A fitted model's guesses for known or invented materials (not first-principles results)

Q: What does ML-r2SCAN give for Zn$_3$PtRh$_2$ (P-3m1, #164)?
A: The unscreened plasma energy (minimum over polarisation directions) is 5.86 eV.

Task: estimate the ML-r2SCAN result for Zn$_2$Pd$_7$LaP$_2$ (C2/m, #12).
Answer: unscreened plasma energy (minimum over polarisation directions) 2.93 eV

Q: What does ML-r2SCAN give for Al$_2$AuNi (P4/mmm, #123)?
A: The unscreened plasma energy (minimum over polarisation directions) is 7.00 eV.

Q: What does ML-r2SCAN give for In$_3$Ag$_7$ (P1, #1)?
A: The unscreened plasma energy (minimum over polarisation directions) is 6.10 eV.

Q: What does ML-r2SCAN give for Cu$_2$SrMg$_8$ (C2/m, #12)?
A: The unscreened plasma energy (minimum over polarisation directions) is 4.51 eV.

Task: estimate the ML-r2SCAN result for Sn$_7$Cr$_3$Zr$_{14}$Sr$_7$N$_{32}$ (P-6m2, #187).
Answer: unscreened plasma energy (minimum over polarisation directions) 0.36 eV

Q: What does ML-r2SCAN give for Ga$_2$InAg$_8$ (C2/m, #12)?
A: The unscreened plasma energy (minimum over polarisation directions) is 6.57 eV.

Q: What does ML-r2SCAN give for Ag$_{15}$Ga$_6$AlLu$_2$ (Pbam, #55)?
A: The unscreened plasma energy (minimum over polarisation directions) is 4.19 eV.

Q: What does ML-r2SCAN give for AlNbLaGe$_2$ (I-4m2, #119)?
A: The unscreened plasma energy (minimum over polarisation directions) is 2.54 eV.

Q: What does ML-r2SCAN give for Zr$_5$Ge$_2$As$_5$P$_3$ (Pmmn, #59)?
A: The unscreened plasma energy (minimum over polarisation directions) is 1.36 eV.

Task: estimate the ML-r2SCAN result for Ga$_2$RhBa$_2$ (C2/m, #12).
Answer: unscreened plasma energy (minimum over polarisation directions) 1.81 eV

Q: What does ML-r2SCAN give for Ag$_7$Cu$_7$Zn$_{16}$Ba (Pmm2, #25)?
A: The unscreened plasma energy (minimum over polarisation directions) is 4.49 eV.